Properties predicted by machine learning.

Formula & Symmetry & Case & Method & Remark & Result \\
\hline
ZnGa$_2$SiN$_4$ & Pc & - & ML-r²SCAN & - & high-frequency dielectric constant ε$_∞$ (r2SCAN) 5.06 \\
NdLaTe$_2$O$_8$ & P$\bar{1}$ & - & ML-r²SCAN & - & modulus of rigidity 42.8 GPa \\
Ti$_3$Pd$_2$Al$_3$ & Immm & - & ML-r²SCAN & - & plasma frequency ω$_p$ 2.68 eV \\
glassy Se$_{0.65}$Ba$_{0.29}$Ti$_{0.06}$ & - & - & ML-r2SCAN with HSE06's shift & a learned potential made the glass; this method failed a lab check & estimated Tauc bandgap E$_g$ 2.11 eV \\
Th$_2$Zr$_7$Ga$_7$Se$_3$S$_7$ & Fm$\bar{3}$m & - & ML-HSE06 & - & estimated electronic band gap 0.00 eV \\
amorphous Sn97La3 oxynitride with 21% N & - & - & ML-r²SCAN & a learned potential made the glass & static dielectric constant 19.2 \\
Ruddlesden–Popper SrNd$_2$Al$_2$O$_7$ & - & (001) face & ML-r²SCAN & 4f levels left out & ionization potential (IP) 4.44 eV \\
strontium metaborate & P$\bar{4}$2$_1$m & (001) face & ML-r2SCAN+rVV10 & - & surface formation energy 0.78 J/m2 \\
Cs$_{10}$SiTe$_3$C$_3$ & Cmcm & - & ML-DD-RSH-CAM with spin-orbit coupling & - & estimated electronic band gap 2.61 eV \\
Rb$_2$LaZn$_3$F$_{12}$ & R$\bar{3}$m & - & ML-r²SCAN & - & E$_{form}$ -2.98 eV/atom \\
Ti(0001) on SiO2(100) (rutile structure) & - & - & ML-r2SCAN+rVV10 & this method failed a lab check & work of interfacial separation per unit area 1.82 J/m2 \\
C10H12N4S5 & P-1 & - & ML-r2SCAN+rVV10 & - & effective mass (holes) 6.3 m_0 \\
Rb$_2$LiGdH$_6$ & Fm$\bar{3}$m & - & ML-r2SCAN+rVV10 & - & E$_{form}$ -0.38 eV/atom \\
ZnIn$_2$SnAs$_4$ & I$\bar{4}$2m & - & ML-r2SCAN+rVV10, quasi-harmonic to first order & - & α$_V$/3 at 300 K (r2SCAN) 5.8 10⁻⁶/K \\
amorphous Si47Al32Sc21 oxynitride with 11% N & - & - & ML-HSE06 & a learned potential made the glass & estimated band gap including tail states 4.72 eV \\
BF3 & Pnma & interstitial F & ML-r2SCAN with HSE06 band edges & further charges may be stable & (-1/0) level relative to the valence band maximum 4.00 eV \\